crystal & space group & system & theory & remark & result \\
\hline
hexagonal CdS(11-20) on B6As(01-12) & - & - & ML-r2SCAN+rVV10 & this method failed a lab check & work per unit area to separate the interface into two free surfaces 1.7 J m-2 \\
Ca4Pd4ScSr3 & R3m, rhombohedral & - & ML-r2SCAN meta-GGA & - & bulk elastic modulus 28 GPa \\
Zn3MoN4 & P1 & - & ML-r2SCAN meta-GGA & - & static dielectric constant 14 \\
InNb4Ti2Zr & P4/mmm, tetragonal & (110) surface plane & ML-RPBE & - & RPBE adsorption energy of CO -2.8 eV \\
GaAs(100) on top of Sc2S3(001) & - & - & ML-r2SCAN+rVV10 with HSE06 band edges & - & band offset VBM(GaAs) − VBM(Sc2S3) 1.5 eV \\
IrNi2Sr & P63cm, hexagonal & - & ML-r2SCAN meta-GGA & - & enthalpy of formation -0.1 eV/atom \\
lithium carbodiimide & C2/m, monoclinic & (10-1) surface plane, from the bulk band edges & ML-HSE06 hybrid DFT & - & ionisation energy 5.8 eV \\
Zr3Pd4Sb4 & P-43m & Sb on Pd's site & ML-HSE06 hybrid DFT & further charges may be stable & E(+1/0) - E_VBM 0.6 eV \\
hafnium(IV) selenide & Fd-3m, cubic & neutral V_{Hf} center, Hf-rich growth conditions & ML-r2SCAN meta-GGA & - & defect formation enthalpy ΔH_f 6.9 eV \\
MgNi2Ti & Fm-3m, cubic & Mg and Ti on each other's sites, charge: 0 & ML-r2SCAN meta-GGA & - & swap energy ΔE_swap for two nearby atoms 0.4 eV \\
Nb3Sn(110) on top of PoO2(111) & - & - & ML-r2SCAN+rVV10 with HSE06 band edges & this method failed a lab check & Φ_Bn -0.2 eV \\
Sr2NBr(0001) on LiAlSi(100) & - & - & ML-r2SCAN+rVV10 & this method failed a lab check & work per unit area to separate the interface into two free surfaces 0.4 J m-2 \\
CaGe2In2 & I4/mmm, tetragonal & - & ML-r2SCAN meta-GGA & - & electron-phonon resistivity at 300 K 45 μΩ·cm \\
Y2NiPt2 & Immm & (100) surface & ML-r2SCAN meta-GGA & - & surface energy σ 1.4 J m-2 \\
Li2N4Zr3 & R-3m, rhombohedral & - & ML-r2SCAN meta-GGA & - & average linear thermal expansion coefficient at 300 K 10 ×10⁻⁶ K⁻¹ \\
CuPd2Ti & Cmmm, orthorhombic & - & ML-r2SCAN meta-GGA & - & intraband plasma frequency 4.3 eV \\
amorphous Nb60Sn22W13B5 oxide & - & - & ML-r2SCAN with HSE06's shift & a learned potential made the glass; this method failed a lab check & predicted E_g (Tauc) 4.1 eV \\
Al-Hf-O-N glass (cation ratio Al:Hf = 56:44, N/(N+O) = 0.11) & - & - & ML-r2SCAN with HSE06's shift & a learned potential made the glass; this method failed a lab check & predicted E_g (Tauc) 4.7 eV \\
Br4CsH4PZn & P2, monoclinic & - & ML-r2SCAN meta-GGA & - & bulk elastic modulus 9 GPa \\
Co2SiV3 & Fd-3m, cubic & - & ML-r2SCAN meta-GGA & - & electron-phonon resistivity at 300 K 200 μΩ·cm \\
Cu2LaS2 & I4/mmm, tetragonal & (103) surface plane & an ML model of the study of adsorption in HSE06 (starting from r2SCAN's structures) & - & ΔE_ads(CO) at the HSE06 level -0.6 eV \\
CuAu(101) on ZrSi(111) (FeB structure) & - & - & ML-r2SCAN+rVV10 & this method failed a lab check & reversible work per unit area to separate the interface into two free surfaces 2.7 J m-2 \\
magnesium scandium selenide & Fd-3m, cubic & Zr_{Sc} center, in the growth limit that most favours this defect & ML-r2SCAN with HSE06 band edges & further charges may be stable & defect formation energy E^f for a mid-gap Fermi level -0.3 eV \\
Al5NaO8 & Pmma, orthorhombic & - & ML-r2SCAN+rVV10 & - & predicted bandgap energy 5.4 eV \\
As4Ba2Eu & Fdd2, orthorhombic & (010) surface plane, from the bulk band edges & ML-HSE06 hybrid DFT & - & ionisation energy 3.4 eV \\
P63/mmc AgAlO2(11-20) on I41/amd In2S3(001) & - & - & ML-r2SCAN+rVV10 & this method failed a lab check & work per unit area to separate the interface into two free surfaces 1.0 J m-2 \\
Ti3Pt5/InP(001) & - & - & ML-r2SCAN meta-GGA & - & interface energy E_int 0.7 J m-2 \\
Zn0.73Zr0.15Ga0.12Ox glass & - & - & ML-r2SCAN meta-GGA & a learned potential made the glass & dielectric constant κ (static) 15 \\
AcK2NpO6 & P21/c, monoclinic & - & ML-r2SCAN meta-GGA & - & enthalpy of formation -2.8 eV/atom \\
AlGaAs (62.5% Al)–Al0.75Ga0.25As0.75Sb0.25 heterointerface grown on GaSb(001) & - & - & ML-HSE06+SOC & this method failed a lab check & band offset CBM(Al0.75Ga0.25As0.75Sb0.25) − CBM(Al0.625Ga0.375As) 0.2 eV \\
B6Ca4O13 & I-43m, cubic & - & ML-DFT (PBEsol) & - & G 59 GPa \\
Cl2S3Zn4 & Cmc21, orthorhombic & - & ML-r2SCAN+rVV10 & without LO-TO splitting & highest optical phonon frequency at Γ 381 1/cm \\